ZnHgCuTe3 (Cmcm) by ML-r2SCAN+rVV10 → ε′(633 nm) 4.9
Hf3Ru (Pm-3n) by ML-r2SCAN → ε′(633 nm) -0.1
Ti2Ru5Si (P213) by ML-r2SCAN → ε′(633 nm) 12.6
Ti4IrAu2Zn (R-3m) by ML-r2SCAN → ε′(633 nm) -1.8
Zn4AgCu5 (C2/m) by ML-r2SCAN → ε′(633 nm) -14.0
Sr2Ca3Al5Ge5 (Imm2) by ML-r2SCAN → ε′(633 nm) 7.7
YSc2Sb (Pmmn) by ML-r2SCAN → ε′(633 nm) 1.5
Fe7Pd6 (Pbam) by ML-r2SCAN → ε′(633 nm) -6.3
Sc5In4 (P-3m1) by ML-r2SCAN → ε′(633 nm) 0.4
Ag2IrGa (P4/nmm) by ML-r2SCAN → ε′(633 nm) -8.7
BaRhCoAs2 (I-4m2) by ML-r2SCAN → ε′(633 nm) 1.4
Fe5ZnAl6 (Imma) by ML-r2SCAN → ε′(633 nm) 0.8
La2Ni3AgGe4 (P-4m2) by ML-r2SCAN → ε′(633 nm) -0.2
Sr2Pd3RhAl4 (P-4m2) by ML-r2SCAN → ε′(633 nm) -11.5
Y2Ni4InSi3 (P-4m2) by ML-r2SCAN → ε′(633 nm) -1.4
NiAg12Al6 (R-3) by ML-r2SCAN → ε′(633 nm) -13.6
Eu3Dy2Si3 (I4/m) by ML-r2SCAN → ε′(633 nm) 7.0
ScTaRu (Cmcm) by ML-r2SCAN → ε′(633 nm) 7.2
NiRh2Al3 (P4/mmm) by ML-r2SCAN → ε′(633 nm) -2.2
ZrIr2 (C2/m) by ML-r2SCAN → ε′(633 nm) 7.7
LaYHfFeGe2 (P-6m2) by ML-r2SCAN → ε′(633 nm) 3.6
Mg2Pd2Pt3 (C2/m) by ML-r2SCAN → ε′(633 nm) -8.6
Al2Cr4Pd2Pt2Rh (I4mm) by ML-r2SCAN → ε′(633 nm) -2.3
NiIr4Zn3 (P4/mmm) by ML-r2SCAN → ε′(633 nm) -4.5
HfSn2Ni3 (Cmmm) by ML-r2SCAN → ε′(633 nm) -0.5
RhAuGe2 (P-3m1) by ML-r2SCAN → ε′(633 nm) -4.4
Zr2MnAl12Fe18Co5 (P4/mmm) by ML-r2SCAN → ε′(633 nm) -0.7
Ti3N (P6_322) by ML-r2SCAN → ε′(633 nm) 2.8
YCuAl3 (I4mm) by ML-r2SCAN → ε′(633 nm) 0.4
Y2Ir3CuGe4 (P-4m2) by ML-r2SCAN → ε′(633 nm) -6.5
Sc2NiCu3 (R-3m) by ML-r2SCAN → ε′(633 nm) -6.1
Zr6In3Co3Cu8 (C222) by ML-r2SCAN → ε′(633 nm) 3.8